Estimates for ideal, clean interfaces

Formula & Functional & Remark & Result \\
\hline
Pnma YCrO3(110) on P4/mbm RbAlF4(100) & ML-predicted r2SCAN+rVV10 & - & work of interfacial separation 0.95 J/m2 \\
VSi₂(11−21) covered by Cu(001) & ML-predicted r2SCAN+rVV10 & this method has passed no lab check, and failed one on pairs that react & work of separation (WoS) 3.09 J/m2 \\
Sr-terminated SrHfO₃(101) covered by Ga(010) & ML-predicted r2SCAN+rVV10 & this method failed a lab check: a work of adhesion's change between two substrates & work of separation (WoS) 0.91 J/m2 \\
P63/mmc GaS(0001) on R-3 In6WO12(0001) & ML-predicted r2SCAN+rVV10 & - & work of interfacial separation 0.34 J/m2 \\
CoAl(100) (Pm-3m) covered by Nb₃B₄(101) (Immm) & ML-predicted r2SCAN+rVV10 & - & work of interfacial separation 5.89 J/m2 \\
R3m NiS(02-21) on P213 PdGa(110) & ML-predicted r2SCAN+rVV10 & - & work of interfacial separation 1.79 J/m2 \\
Cr(110) on CoSi2(111) (fluorite structure) & ML-predicted r2SCAN+rVV10 & this method has passed no lab check, and failed one on pairs that react & work of separation (WoS) 3.9 J/m2 \\
ZrNi₃(10-10) (P6₃/mmc) covered by Mo₂N(100) (I4₁/amd) & ML-predicted r2SCAN+rVV10 & - & work of interfacial separation 3.9 J/m2 \\
P63mc AlN(10-10) on P-3c1 Mg4Nb2O9(0001) & ML-predicted r2SCAN+rVV10 & - & work of interfacial separation 2.12 J/m2 \\
ScPt₃(100) (Pm-3m) covered by Ti₂AlC(0001) (P6₃/mmc) & ML-predicted r2SCAN+rVV10 & - & work of interfacial separation 5.55 J/m2 \\
tungsten carbide-structured TaN(10−10) covered by Ga(010) & ML-predicted r2SCAN+rVV10 & this method has passed no lab check, and failed one on pairs that react & work of separation (WoS) 1.39 J/m2 \\
NdHg(110) (Pm-3m) covered by CoGa(110) (Pm-3m) & ML-predicted r2SCAN+rVV10 & - & work of interfacial separation 2.38 J/m2 \\
ZrNi₃(0001) (P6₃/mmc) covered by Mo(100) (Im-3m) & ML-predicted r2SCAN+rVV10 & - & work of interfacial separation 4.16 J/m2 \\
Cmcm ZrSi2(021) on Pnma Co2Si(101) & ML-predicted r2SCAN+rVV10 & - & work of interfacial separation 4.32 J/m2 \\
NiGe(011) (Pnma) covered by Co₂Si(100) (Pnma) & ML-predicted r2SCAN+rVV10 & - & work of interfacial separation 3.59 J/m2 \\
HgCdTe₂(001) (P-4m2) [zincblende (100)] covered by CuAlO₂(01-12) (R-3m) & ML-predicted r2SCAN+rVV10 & - & work of interfacial separation 0.37 J/m2 \\
Cmce Ta3I7(001) on Pn-3m Ag2O(100) & ML-predicted r2SCAN+rVV10 & - & work of interfacial separation 0.53 J/m2 \\
Zr₂Ni(211) (I4/mcm) covered by CoPt(101) (P4/mmm) & ML-predicted r2SCAN+rVV10 & - & work of interfacial separation 4.51 J/m2 \\
Na₃Sb(10-10) (P6₃/mmc) covered by TiRu(100) (Pm-3m) & ML-predicted r2SCAN+rVV10 & this method failed a lab check: work of separation & work of interfacial separation 1.35 J/m2 \\
TiSi-terminated Ti₅Si₃(0001) covered by CuAu(101) & ML-predicted r2SCAN+rVV10 & this method has passed no lab check, and failed one on pairs that react & work of separation (WoS) 2.96 J/m2 \\
YF₃(010) covered by Rh(001) & ML-predicted r2SCAN+rVV10 & this method failed a lab check: a work of adhesion's change between two substrates & work of separation (WoS) 0.58 J/m2 \\
RuTe₂(111) (Pa-3) covered by BeO(10-10) (P6₃mc) & ML-predicted r2SCAN+rVV10 & - & work of interfacial separation 0.38 J/m2 \\
Ru(10-10) (P6₃/mmc) covered by Ta₃S₂(010) (Aem2) & ML-predicted r2SCAN+rVV10 & - & work of interfacial separation 1.81 J/m2 \\
YB₆(111) (Pm-3m) covered by Pt(100) (Fm-3m) & ML-predicted r2SCAN+rVV10 & - & work of interfacial separation 3.76 J/m2 \\
Mg(0001) (P6₃/mmc) covered by ThRh₃(100) (Pm-3m) & ML-predicted r2SCAN+rVV10 & - & work of interfacial separation 4.02 J/m2 \\
IrGe₄(10-10) (P3₁21) covered by TiAl(101) (P4/mmm) & ML-predicted r2SCAN+rVV10 & - & work of interfacial separation 2.93 J/m2 \\
Nb-terminated NbB₂(0001) covered by Ni(111) & ML-predicted r2SCAN+rVV10 & this method has passed no lab check, and failed one on pairs that react & work of separation (WoS) 5.31 J/m2 \\
ZnF₂(110) (P4₂/mnm) covered by YP(100) (Fm-3m) & ML-predicted r2SCAN+rVV10 & this method failed a lab check: work of separation & work of interfacial separation 0.85 J/m2 \\
YbIn(110) (Pm-3m) covered by Nb(110) (Im-3m) & ML-predicted r2SCAN+rVV10 & - & work of interfacial separation 2.77 J/m2 \\
RbLuSe₂(11-20) (R-3m) covered by Pt₂Si(101) (I4/mmm) & ML-predicted r2SCAN+rVV10 & this method failed a lab check: work of separation & work of interfacial separation 1.12 J/m2 \\
4H-structured SiC(10−10) covered by NiAl(110) & ML-predicted r2SCAN+rVV10 & this method failed its lab check & work of separation (WoS) 2.55 J/m2 \\
BeTe(110) (F-43m) covered by CaAg(010) (Cmcm) & ML-predicted r2SCAN+rVV10 & this method failed a lab check: work of separation & work of interfacial separation 0.61 J/m2 \\